ML estimates for known or invented materials

1. KSiON in Cmce, (001) slab, from the bulk band edges: ML-r²SCAN E$_{vac}$ − E$_{VBM}$ 4.8 eV
2. Bi$_2$NpO$_6$ in Pnnm: ML-HSE06 (remark: without LO-TO splitting) highest phonon wavenumber at q = 0 (without LO–TO splitting) 758 cm^-1
3. Mg3CaCl8 in P1: ML-r2SCAN+U+rVV10 CBM effective mass 0.4 mₑ
4. a-Te$_{0.65}$Y$_{0.35}$O$_{1.305}$N$_{0.347}$: ML-r²SCAN (remark: a learned potential made the glass) formation energy E$_f$ -1.9 eV/atom
5. MgAgBi$_3$S$_4$IO$_{10}$ in R3m, 300 K: ML-r²SCAN κ$_L$ (isotopically pure) 1.0 W/m·K
6. monolayer tin disulfide supported on 1T-TaSe$_2$: ML-r2SCAN+rVV10 unrelaxed work of separation W$_{sep}$ 0.2 J m⁻²
7. Fm-3m Na2O(110) on F-43m ZnSe(110): ML-r2SCAN+rVV10 with HSE06 band edges valence band lineup (Na$_2$O measured from ZnSe) -1.7 eV
8. GaAs0.6875Sb0.3125/In0.375Al0.5Ga0.125As on GaAs(001): ML-HSE06+SOC (remark: this method failed a lab check) valence band lineup (GaAs$_{0.6875}$Sb$_{0.3125}$ measured from In$_{0.375}$Al$_{0.5}$Ga$_{0.125}$As) 0.6 eV
9. amorphous Si55La33B12 oxide: ML-r2SCAN with HSE06's shift (remark: a learned potential made the glass; this method failed a lab check) predicted Tauc gap 6.5 eV
10. amorphous SiO$_2$/HfO$_2$ interface modified by an oxide layer of 75 at.% Sn and 25 at.% Gd on a cation basis: ML-r²SCAN (remark: a learned potential made the glass; this method failed a lab check; the HfO2 is largely crystalline) change in threshold voltage -0.12 V
11. barium orthotitanate in P2$_1$/c, magnesium-on-titanium substitution (Mg$_{\mathrm{Ti}}$): ML-r2SCAN with HSE06 band edges (remark: further charges may be stable) (0/−) CTL above the VBM 1.5 eV
12. TiVSiC in P3m1, (11$\bar{2}$1) slab: ML-r²SCAN work function φ 4.0 eV
13. GaTiN$_2$ in R$\bar{3}$m, (01$\bar{1}$8) slab: ML-r²SCAN work function φ 3.3 eV
14. Zn0.125Mg0.875S0.25Te0.75/In0.75Ga0.25As on CdSe(110): ML-HSE06+SOC (remark: this method failed a lab check) conduction band lineup (In$_{0.75}$Ga$_{0.25}$As measured from Zn$_{0.125}$Mg$_{0.875}$S$_{0.25}$Te$_{0.75}$) -1.6 eV
15. Na$_4$MgU$_3$Sb$_2$P$_6$ in R$\bar{3}$m: ML-r²SCAN E$_{form}$ -0.9 eV/atom
16. TaNbCo$_6$ in P4/mmm: ML-r²SCAN compression modulus 222 GPa
17. barium monosilicide gate on zirconia, with 7 O/nm² at the interface: ML-r²SCAN (remark: a learned potential made the glass) unrelaxed work of separation 2.9 J m⁻²
18. largely disordered IrLu gate on alumina: ML-r²SCAN (remark: a learned potential made the glass; this method failed a lab check) WF_eff 3.5 eV
19. Mg$_3$SbN in Pm$\bar{3}$m: ML-r²SCAN ε$_s$ 25
20. tin selenide (100) (Pnma)/digallium pentatelluride (121): ML-r2SCAN+rVV10 (remark: this method failed a lab check) work of interfacial separation 0.4 J m⁻²
21. La$_{0.6}$Si$_{0.4}$O$_{1.24}$N$_{0.31}$/silicon gate stack: ML-r2SCAN with hybrid band edges (remark: a learned potential made the glass; this method failed a lab check) conduction band discontinuity (La$_{0.6}$Si$_{0.4}$O$_{1.24}$N$_{0.31}$ minus Si) 1.9 eV
22. Li$_4$ScNbCu$_3$BO$_{10}$ in P$\bar{1}$, ($\bar{1}$11) slab: ML-r²SCAN surface energy σ 0.7 J m⁻²
23. ReTc$_2$Si in P4/mmm, (111) slab: ML-r²SCAN surface energy σ 2.4 J m⁻²
24. diamond(100) contacted by NbCo$_2$Ga: ML-r²SCAN interfacial energy 4.4 J m⁻²
25. cadmium gate on silica: ML-r²SCAN (remark: a learned potential made the glass; this method failed a lab check) WF_eff 3.8 eV
26. Li$_4$Eu$_6$Y$_3$Bi$_3$O$_{21}$ in P2$_1$/c: ML-r²SCAN predicted band gap 0.0 eV
27. KAl(HPO4)(PO4) in Pc: ML-r2SCAN+U E$_{form}$ -2.5 eV/atom
28. Zr$_2$Ge$_3$ in Immm: ML-r²SCAN G 71 GPa
29. La$_3$Ge$_6$N$_{11}$ in P4bm: ML-r²SCAN electronic part of the relative permittivity at the r²SCAN level 5.6
30. AlB4As5 in I-4, (100) surface: ML-r²SCAN surface energy σ 1.3 J m⁻²
31. Eu4Ni4C3N in Pmma: ML-LDA G 45 GPa
32. Tm$_2$MoO$_6$ in C2/c: ML-r²SCAN CBM effective mass 9 mₑ